ML-r2SCAN+rVV10 gives Pnma LaScO3(100) on P3221 SiO2(01-11) (remark: this method failed a lab check) a work of separation W<sub>sep</sub> of 2.23 J m⁻².

ML-r2SCAN+rVV10 predicts that fcc Ni(111) on top of orthorhombic SrNb<sub>2</sub>O<sub>6</sub>(100) (remark: this method failed a lab check) has a work of separation W<sub>sep</sub> of 0.98 J m⁻².